Q: What does ML-DFT-HSE06 give for CaZr2ZnBi3 (P1)?
A: The predicted band gap Eg is 0.00 eV.

Q: What does ML-DFT-HSE06 give for orthorhombic ordered AuSe0.5S2.5 (Cmcm)?
A: The predicted band gap Eg is 0.29 eV.